Machine-learning estimates, not calculations

With ML-predicted r²SCAN+rVV10, we obtain for the HoTl(100)/La2Zr2O7(110) interface (remark: this method failed a lab check: work of separation) a work of separation of 1.45 J/m².

With ML-predicted r²SCAN+rVV10, we obtain for the AuSn(10-11)/MoSi2(001) interface a work of separation of 1.98 J/m².

With ML-predicted r²SCAN+rVV10, we obtain for the CaAg(111)/KDyS2(10-14) interface (remark: this method failed a lab check: work of separation) a work of separation of 0.97 J/m².

Calculations on the LiF(100)/ZnAl2O4(100) interface with ML-predicted r²SCAN+rVV10 yield a work of separation of 0.75 J/m².

Calculations on Fm-3m CaS(100) on Fd-3m ZnCr2O4(100) with ML-predicted r²SCAN+rVV10 yield a work of separation of 1.51 J/m².

Calculations on the TiSi(210)/InTe(100) interface with ML-predicted r²SCAN+rVV10 yield a work of separation of 1 J/m².

With ML-predicted r²SCAN+rVV10, we obtain for the Ir3Ge7(110)/tetragonal MoO2(100) interface a work of separation of 1.02 J/m².

Calculations on the Sb2S3(101)/SiS2(010) interface with ML-predicted r²SCAN+rVV10 yield a work of separation of 0.15 J/m².